Machine-learning estimates, not calculations

Formula & Method & Remark & Work of separation [J/m²] \\
\hline
tetragonal Ta$_{2}$B(101)/hexagonal Al$_{5}$C$_{3}$N(0001) junction & estimated r²SCAN+rVV10 & this method failed a lab check: work of separation & 2.7 \\
tetragonal NbGa$_{3}$(112)/tetragonal PrOI(001) junction & estimated r²SCAN+rVV10 & this method failed a lab check: work of separation & 0.3 \\
trigonal Ni$_{2}$In$_{3}$(01$\bar{1}$1)/rhombohedral Ag$_{3}$AsS$_{3}$(11$\bar{2}$0) junction & estimated r²SCAN+rVV10 & this method failed a lab check: work of separation & 1.3 \\
orthorhombic Ba$_{2}$ZnAs$_{2}$(010)/monoclinic Y$_{2}$GeO$_{5}$(10$\bar{1}$) junction & estimated r²SCAN+rVV10 & - & 1.1 \\
cubic ScAl$_{3}$(110)/cubic VTc(111) junction & estimated r²SCAN+rVV10 & - & 4.3 \\
cubic Ni(110)/tetragonal Nb$_{5}$Ge$_{3}$(110) junction & estimated r²SCAN+rVV10 & - & 4.8 \\
tetragonal SrNb$_{4}$O$_{6}$(001)/tetragonal Ta$_{2}$B(211) junction & estimated r²SCAN+rVV10 & - & 2.1 \\
P6/mmm TaB2(0001) on R-3c LaAlO3(11-20) & estimated r²SCAN+rVV10 & this method failed a lab check: work of separation & 1.9 \\
cubic K(111)/cubic YNi$_{2}$(111) junction & estimated r²SCAN+rVV10 & - & 0.8 \\
hexagonal Ti$_{2}$GaN(0001)/trigonal Ba$_{5}$Ta$_{4}$O$_{15}$(0001) junction & estimated r²SCAN+rVV10 & this method failed a lab check: work of separation & 0.6 \\
tetragonal ZrSiO$_{4}$(110)/tetragonal MgF$_{2}$(100) junction & estimated r²SCAN+rVV10 & - & 2 \\
tetragonal SrHBr(001)/monoclinic ZnWO$_{4}$(010) junction & estimated r²SCAN+rVV10 & - & 0.3 \\
cubic YPt$_{2}$(100)/tetragonal AlInAs$_{2}$(001) [zincblende (100)] junction & estimated r²SCAN+rVV10 & this method failed a lab check: work of separation & 2.2 \\
cubic CuAu$_{3}$(111)/hexagonal NbGe$_{2}$(0001) junction & estimated r²SCAN+rVV10 & - & 2.6 \\
Al$_{3}$Sc(111) on TiAl-terminated Ti$_{3}$AlC(001) & estimated r²SCAN+rVV10 & this method has passed no lab check, and failed one on pairs that react & 2.5 \\
cubic Nb(100)/tetragonal Th$_{2}$N$_{2}$Te(103) junction & estimated r²SCAN+rVV10 & this method failed a lab check: work of separation & 2.1 \\
Pm-3m CsCl(110) on P-3m1 CaMg2Sb2(0001) & estimated r²SCAN+rVV10 & - & 0.5 \\
orthorhombic SrSn(010)/tetragonal Mo$_{5}$Ge$_{3}$(110) junction & estimated r²SCAN+rVV10 & - & 1.4 \\
tetragonal Mo$_{2}$B(101)/cubic CdF$_{2}$(110) junction & estimated r²SCAN+rVV10 & this method failed a lab check: work of separation & 2.2 \\
P-3m1 SrZn2As2(10-11) on P-3m1 CaMg2As2(10-11) & estimated r²SCAN+rVV10 & - & 1.3 \\
hexagonal MgB$_{2}$(10$\bar{1}$1)/cubic Ir(100) junction & estimated r²SCAN+rVV10 & - & 4.4 \\
P63/mmc CuScO2(11-20) on I-4 ZnIn2Se4(100) & estimated r²SCAN+rVV10 & - & 0.6 \\
hexagonal Sr(0001)/trigonal Ta$_{2}$C(0001) junction & estimated r²SCAN+rVV10 & - & 2.1 \\
Fm-3m Au(110) on R-3m RbSmO2(0001) & estimated r²SCAN+rVV10 & this method failed a lab check: work of separation & 0.7 \\
tetragonal MnPd(001)/trigonal Pr$_{2}$O$_{3}$(0001) junction & estimated r²SCAN+rVV10 & this method failed a lab check: work of separation & 1.6 \\
rhombohedral Bi$_{2}$Te$_{3}$(0001)/orthorhombic GeSe(001) junction & estimated r²SCAN+rVV10 & - & 0.2 \\
cubic TiIr$_{3}$(100)/hexagonal Ta$_{2}$AlC(0001) junction & estimated r²SCAN+rVV10 & - & 7 \\
orthorhombic Rb$_{2}$Se$_{3}$(010)/cubic Cu$_{3}$NbS$_{4}$(110) junction & estimated r²SCAN+rVV10 & - & 0.7 \\
cubic TmMg(110)/orthorhombic ScGe(010) junction & estimated r²SCAN+rVV10 & - & 1.9 \\
orthorhombic CaZrO$_{3}$(100)/rhombohedral Ba$_{3}$V$_{2}$O$_{8}$(01$\bar{1}$2) junction & estimated r²SCAN+rVV10 & - & 1.2 \\
rhombohedral B(10$\bar{1}$1)/hexagonal CdSe(0001)A junction & estimated r²SCAN+rVV10 & - & 1.7 \\
trigonal Ta$_{2}$C(0001)/hexagonal WSe$_{2}$(0001) junction & estimated r²SCAN+rVV10 & this method failed a lab check: work of separation & 1.3 \\